Values estimated by a neural network for materials that may not exist (not calculations).

ML-r2SCAN+U run on Al8VPO14 (space group P-42_1m, #113) finished: G = 113 GPa
an ML model of the study of adsorption in HSE06 (starting from r2SCAN's structures) run on palladium oxide (Pd4O) (space group P-42_1c, #114), (112)-oriented surface finished: HSE06 ΔE_ads(S) = -1.7 eV
ML-r2SCAN run on intermetallic Sr4PdAg(001) (space group C2/c, #15) finished: electron work function = 2.7 eV
ML-r2SCAN and r2SCAN+rVV10 run on S4H14F5Ag2In (space group Ibam, #72) finished: εs = 6.3